Machine-learning estimates for known or invented materials (not first-principles results):

We ran ML-r2SCAN+rVV10 with HSE06 band edges on the interface between Ni (111) and ZnF2 (110) and found that its Ec − EF at the interface is 1.69 eV.
When the RuAl (110)–monolayer Bi2Se3 interface is calculated with ML-r2SCAN+rVV10, the work per unit area to rigidly separate the interface is 3.25 J m⁻².
We ran ML-r²SCAN on the (101) surface of Li4CoFeS4 (space group I222) (from the bulk band edges) and found that its ionization energy is 4.44 eV.
When Li on Mg's site in MgO (space group Fm-3m) is calculated with ML-r²SCAN (remark: further charges may be stable), the E(+/0) - E_VBM is 0.20 eV.
When the (11-20) face of trigonal Na3Nb2O4 (space group P-3m1, #164) is calculated with ML-RPBE, the RPBE-calculated oxygen adsorption energy ΔE_O* is -1.81 eV.
We ran ML-r2SCAN+rVV10 on orthorhombic LiMgGaTe3 (space group C222, #21) and found that its modulus of rigidity is 13.5 GPa.
When the (110) surface of TiMnRhSi (space group F-43m) is calculated with ML-RPBE, the RPBE-calculated hydrogen adsorption energy ΔE_H* is -0.68 eV.
When Hf5GaGe3 (space group P63/mcm) is calculated with ML-r2SCAN+rVV10, the incompressibility is 143 GPa.
When glassy Ge13Se66S21 (at.%) is calculated with ML-r2SCAN+D3 (remark: a learned potential made the glass), the predicted bandgap energy with band tails omitted is 1.85 eV.
We ran ML-HSE06 + spin-orbit coupling on GaAsP (P content 37.5%)/AlAsP (P content 62.5%) (substrate: GaAs(001)) (remark: this method failed a lab check) and found that its conduction-band offset (AlAs0.375P0.625 minus GaAs0.625P0.375) is -0.40 eV.
When the (112) surface of RbAlI4 (space group P-4c2) (from the bulk band edges) is calculated with ML-r²SCAN, the ionization energy is 6.56 eV.
When amorphous Zr54Sc46 oxide is calculated with ML-r2SCAN+rVV10 (remark: a learned potential made the glass), the tensile modulus is 141 GPa.
When triclinic C5H7CdCl2N3Se3 (space group P-1, #2) is calculated with ML-r2SCAN+rVV10 (remark: without LO-TO splitting), the highest phonon wavenumber at q = 0 (without LO–TO splitting) is 3416 cm⁻¹.
When the crystalline W3Al–amorphous Al2O3 interface is calculated with ML-r²SCAN (remark: a learned potential made the glass; this method failed a lab check), the effective workfunction Φ_eff is 4.21 eV.
We ran ML-r2SCAN+U on the (110) face of orthorhombic BaYZn3CoO7 (space group Cmc21, #36) and found that its E_surf is 1.00 J m⁻².
We ran ML-r2SCAN+U on hexagonal potassium magnesium fluoride (KMgF3) (space group P63/mmc, #194) (remark: without LO-TO splitting) and found that its highest phonon wavenumber at q = 0 (without LO–TO splitting) is 570 cm⁻¹.
When SnMgTe2 (space group I-42d) is calculated with ML-HSE, the predicted band gap is 1.37 eV.
When the (010) face of orthorhombic Cs2RuH2 (space group Pnma, #62) is calculated with ML-r2SCAN+rVV10, the E_surf is 0.25 J m⁻².
We ran ML-r2SCAN+rVV10 with HSE06 band edges on the hexagonal NbAu2 (11-20)/cubic BaF2 (111) interface (remark: this method failed a lab check) and found that its Ec − EF at the interface is 2.88 eV.
When the monoclinic CuAl (001)/monoclinic Gd3BiO3 (100) interface is calculated with ML-r2SCAN+rVV10 with HSE06 band edges (remark: this method failed a lab check; 4f levels left out), the Ec − EF at the interface is 0.91 eV.
We ran ML-r²SCAN on TiP (space group F-43m) and found that its ΔEf is -0.76 eV per atom.
When La6Ni2Au (space group Immm) is calculated with ML-r²SCAN, the modulus of rigidity is 12.5 GPa.
We ran an ML model of a learned potential on glassy Ge44Si17Te39 (at.%) and found that its density (d) is 4.80 g cm⁻³.
We ran ML-r2SCAN+rVV10 on orthorhombic S2H6Te2 (space group Fdd2, #43) and found that its ΔEf is -0.06 eV per atom.